Surrogate-model predictions

| formula | symmetry | system | functional | result |
|---|---|---|---|---|
| polar orthorhombic HfO2 | - | In in place of one Hf atom next to Si on the Hf site | ML-predicted HSE06 | complex binding energy, In_Hf(-1) + Si_Hf(+1) → In_Hf–Si_Hf(0) 0.47 eV |
| rutile GeO2 | - | C_O-Sb_Ge complex | surrogate HSE06 | association energy for C_O(-2) + Sb_Ge(+1) → C_O–Sb_Ge(-1) 1.51 eV |
| theta-Al2O3 | C2/m | complex of substitutional Lu on the Al sublattice and Sr at an Al site | ML-HSE06 | binding energy for all-neutral constituents 0.2 eV |
| monoclinic ZrO2 | P21/c | complex of the Ba_Zr substitutional defect and one Hf atom in place of a host Zr atom at nearest-neighbour separation | ML-estimated HSE06 | binding energy of the +1 complex 0 eV |